This document contains no calculations or measurements, only machine-learned estimates of what each named method would give. Some random noise has been added.

If ML-estimated hybrid DFT (HSE06) is used for a complex of Au at a substitutional site and the W interstitial in Si (elemental silicon), the resulting binding energy Eb (neutral pair from neutral constituents, positive if bound) is 1.3 eV.
System: the vacancy-centred CV cluster in diamond-cubic Ge (Fd-3m) with the N_i defect attached; functional: ML-estimated hybrid DFT (HSE06); neutral-interstitial binding energy: 3.86 eV.
With exchange and correlation described by ML-estimated hybrid DFT (HSE06), the neutral-interstitial binding energy for the complex formed when the Mn_i defect joins a monovacancy with one As substituted in its first shell in germanium (Ge) is 3.7 eV.
The ML-estimated hybrid DFT (HSE06) number for the binding energy (positive if they attract) (between neutral defects) of the carbon–platinum complex (C<sub>Ge</sub>–Pt<sub>Si</sub>) in zinc-blende SiGe (#216, alloy with ordered site occupancy) is 0.6 eV.
With the ML-estimated hybrid DFT (HSE06) functional, the binding energy (positive if they attract) (between neutral defects) for the C-Cl pair (Cᵢ–Cl_Si) in diamond cubic silicon (Fd-3m) works out to about 2.28 eV.
Based on ML-estimated hybrid DFT (HSE06), the E_bind for neutral defects (isolated defects minus complex) for the (Hf_Ge + W_i) complex in zincblende Si0.5Ge0.5 (F-43m, alloy in an ordered configuration) is estimated at 1.3 eV.
In the ML-estimated hybrid DFT (HSE06) description of interstitial Ag next to interstitial Pt in zinc-blende SiGe (F-43m, an ordered alloy), the complex binding energy (neutral defects, energy released on pairing) is about 1.1 eV.
Checked the ML-estimated hybrid DFT (HSE06) E_bind (energy cost of separating the pair) for neutral pair from neutral constituents for the La(Si)-C(Ge) complex in zinc blende Si0.5Ge0.5 (F-43m, modeled as an ordered alloy) and got about 1.7 eV.
Result for a single C2Bi2V defect in diamond-cubic Ge (Fd-3m) (remark: all defects neutral), ML-estimated hybrid DFT (HSE06) level, cumulative binding energy: 3.42 eV.
Note on the Mn_Ge–S_Si center in zincblende Si0.5Ge0.5 (F-43m, #216, alloy in an ordered configuration): E_b for neutral defects (energy cost of separating the pair) with ML-estimated hybrid DFT (HSE06) is 2.3 eV.
Our ML-estimated hybrid DFT (HSE06) estimate of the overall cluster binding energy (all species neutral, positive when more stable than the fully separated parts) for a vacant site bordered by one C and three As in substitutional positions in germanium (Ge) is 5.35 eV.
The ML-estimated hybrid DFT (HSE06) prediction for the interstitial trapping energy (energy before capture minus energy after, neutral charge states throughout) of the defect in diamond cubic silicon (Fd-3m) made by adding a single Cu interstitial to the C3V complex is 3.5 eV.
At the ML-estimated hybrid DFT (HSE06) level, the Eb (neutral pair from neutral constituents, positive = bound) for Zn on Ge's site next to interstitial O in diamond-cubic Ge (Fd-3m) is 0.4 eV.
For the vacancy-centred CSb2V cluster in diamond cubic Si (Fd-3m), the total complex binding energy (summed formation energies of the neutral constituents minus that of the neutral cluster) at the ML-estimated hybrid DFT (HSE06) level of theory is 3.62 eV.
The ML-estimated hybrid DFT (HSE06) value of the binding energy (positive if they attract) (between neutral defects) for a Zr–Mg defect pair (Zr_Si–Mg_Ge) in zinc-blende SiGe (long-range-ordered alloy) is 2.3 eV.
